Estimates, from a fitted model

For each compound: ML-estimated Debye temperature [kelvins]; ML-estimated formation enthalpy [eV/atom]; ML-estimated highest zone-center phonon frequency [cm⁻¹]
Sr3Ca10Al6SiO24 = 548, -3.40, 900
Sr0.85Ca0.15Hg2 = 152, -0.49, 145
Sn2Nb5B = 360, -0.41, 556
Ru3Ta4Te16 (space group #12) = 163, -0.37, 224
SmK6Sb6 = 166, -0.60, 199
Cr2GdTe9 (space group #194) = 171, -0.49, 229
CuLiAsH2O5 (space group #33) = 401, -1.39, 2360
AlAuMg = 274, -0.49, 313
LaGa4Si2Ir = 328, -0.58, 363
Ca2RhGe3 = 310, -0.68, 278
AgK6S4 = 218, -1.17, 310
Sn6Fe6Sc = 356, -0.15, 282
Mg4Zr5Ga14 = 379, -0.51, 278
Ba0.3Eu0.7Cu13 = 311, -0.06, 274
LiCuHgGeS4 = 267, -0.61, 442
DyGe2O2 = 312, -2.07, 594